Machine-learning estimates:

Calculations on KRaBP2O8 (Cc) with ML-HSE06 yield a predicted band gap of 7.1 eV. With ML-r2SCAN, we obtain for monoclinic Ba3Li4Si2N6 (#12) a static dielectric constant of 21. Calculations on a single tin impurity atom in hexagonal strontium (#194) with ML-r2SCAN yield a heat of solution from its element of -1.3 eV. With ML-r2SCAN, we obtain for a-HfSiO4 covered by V3Co (remark: a learned potential made the glass; this method failed a lab check) an effective work function of 4.1 eV. With ML-HSE06, we obtain for melt-quenched amorphous Al0.69Y0.24Te0.07O1.535 (remark: a learned potential made the glass) a predicted gap with tail states of 4.8 eV. Calculations on monoclinic BaSb2 (barium antimonide) (#11) with ML-r2SCAN yield a resistivity at 300 K of 130 μΩ cm. With ML-r2SCAN+rVV10 with HSE06 band edges, we obtain for monolayer WSe2 on TiS2 (remark: this method failed a lab check) an electron barrier of 1.9 eV. Calculations on melt-quenched amorphous Sb0.03Te0.8S0.17 with ML-r2SCAN+rVV10 (remark: a learned potential made the glass) yield a Young's modulus of 19 GPa.